Estimates, from a fitted model

# ML-estimated bandgap [eV]; ML-estimated relative permittivity; ML-estimated shear modulus [GPa]; ML-estimated thermal conductivity [W/mK]
O0.94Sb0.06: 2.80 5.2 8.0 1.9
EuFe0.96Ga0.04O3: 2.11 27.1 78 4.7
Cu0.08Li0.92CaPC2O6: 3.48 5.7 23.3 2.8
Ru0.8Os0.2O2: 0.42 16.0 105 19
LiSb(PS3)2: 2.42 14.7 11.2 1.3
ScErSe3: 1.39 20.0 33.0 1.4
cubic Ca2.65Lu1.35Bi3 (I-43d, No. 220): 0.17 21.0 26.5 1.4
Ba3Ti2Br4O5: 3.14 14.9 20.1 1.2
hexagonal Al0.64In0.13Ga0.2185Mn0.0115N (P63mc, No. 186): 3.78 10.2 105 13
HoH3O2.96B0.04: 5.71 12.9 34.9 2.8
PrTmS3: 2.24 19.1 37.1 1.4
GdSbO2Rb: 1.62 13.6 23.3 2.3
CsBS2: 3.76 6.2 5.9 1.4
K0.94Rb0.06InSnS4: 2.47 9.5 10.2 1.2
As0.4GeMgP1.6: 1.97 11.0 31.4 10
BaLuHgSe4: 2.07 15.1 19.8 0.53
monoclinic Nb2PtS15 (Cc, No. 9): 1.32 8.1 13.1 2.5
Ce3AsS5I2: 2.14 13.3 20.6 0.79
K2Bi8Se7.8S5.2: 0.57 65 18.5 0.70
monoclinic Cs2Ti2HgS6 (Cc, No. 9): 1.71 17.0 14.1 0.56
K3AgS2O8: 4.79 7.7 14.0 1.1
Zn2Os2O7: 0.17 22.3 75 5.8
Nb2Sc2PbO9 (Cmc21): 3.62 54 62 1.4
Cs4SnSb2Cl12: 2.56 9.8 7.0 0.39